ML estimates for real and hypothetical materials (not calculations):

We ran ML-r2SCAN+D3 on amorphous Si44Ge14Se42 (remark: a learned potential made the glass) and found that its formation energy per atom is -0.20 eV atom⁻¹.

When Zr11N16 (Fm-3c) is calculated with ML-r²SCAN, the estimated band-gap energy is 0.00 eV.

We ran ML-r2SCAN+rVV10 on the (11-22) facet of RhCdRbBr6 (P312) and found that its ionisation energy is 6.04 eV.

We ran ML-r2SCAN with HSE06 band edges on a Sr-on-Mo antisite (Sr_Mo) in MoCaSr2O6 (Fm-3m) (at the chemical potential limit most favorable to the defect) (remark: further charges may be stable) and found that its defect formation energy with EF halfway between the VBM and CBM is 5.09 eV.

We ran ML-r2SCAN+rVV10 on a-Ga0.55In0.29Sn0.16Ox (remark: a learned potential made the glass) and found that its formation energy per atom is -1.89 eV atom⁻¹.

We ran ML-r2SCANh on Al2GaLiO5 (Ima2) and found that its ε∞ is 3.07.

When Pa-3 PdAs2(100) on Imma BaPbO3(110) is calculated with ML-r2SCAN+rVV10 with HSE06 band edges (remark: this method failed a lab check), the n-type Schottky barrier is -0.69 eV.

We ran ML-r2SCAN+rVV10 on a-Hf0.51N0.49 (2.315 g/cm3) (remark: a learned potential made the glass) and found that its Young's modulus of elasticity is 201 GPa.

We ran ML-r2SCAN+rVV10 on the (230) facet of ZnAg2I4 (Pmn2_1) and found that its ionisation energy is 6.13 eV.

When MoHgO3 (P4_12_12) is calculated with ML-PBEsol, the shear modulus is 41.4 GPa.

We ran ML-r²SCAN on Pd6NiTi (P4/mmm) and found that its K0 is 186 GPa.

When the (001) facet of La4S3 (P-4m2) is calculated with ML-r²SCAN, the surface energy γ is 0.74 J/m^2.

We ran ML-r2SCAN+rVV10 on hexagonal Co(10-11) on a Ta2C(01-11) substrate (remark: this method failed a lab check) and found that its work of separation is 4.34 J/m^2.

When Ta replacing Ga (Ta_Ga) in Al4GaN5 (P6_3mc) is calculated with ML-HSE06 (remark: further charges may be stable), the (0/−) charge transition level above the VBM is 4.81 eV.

We ran ML-r²SCAN on a-La0.69Al0.31O1.5 (remark: a learned potential made the glass) and found that its estimated bandgap with tail states is 3.94 eV.

We ran ML-r2SCAN+rVV10 on Ge3SbAt2Br6F (P21) and found that its K0 is 10.1 GPa.

When HfTi4Se8 (R-3m) is calculated with ML-r²SCAN, the shear modulus is 44.4 GPa.

We ran ML-r²SCAN on Rh8Cr3Sc4Hf (P4/mmm) and found that its K0 is 167 GPa.

When O replacing F (O_F) in LaTlNa2F8 (Pmmm) is calculated with ML-r2SCAN with HSE06 band edges (remark: further charges may be stable), the (+/0) charge transition level above the VBM is 1.88 eV.

When CoSiO4 (I-4) is calculated with ML-r2SCAN, quasi-harmonic to first order, the r²SCAN orientation-averaged coefficient of linear thermal expansion at 300 K is 11.0 ×10⁻⁶ K⁻¹.

When the (11-22) facet of CdAuCe (P-62m) is calculated with ML-r²SCAN, the surface energy γ is 0.98 J/m^2.

When Cu(100) on a Ta3N5(001) substrate is calculated with ML-r2SCAN+rVV10 (remark: this method failed a lab check), the work of separation is 1.88 J/m^2.

We ran ML-r2SCAN+rVV10 on Pd5B2(100) on a ZrMo2O8(001) substrate (remark: this method failed a lab check) and found that its work of separation is 1.23 J/m^2.

We ran ML-r2SCAN+rVV10 on a-In0.5Ga0.44Zn0.06Ox (remark: a learned potential made the glass) and found that its gravimetric density is 6.16 g/cm3.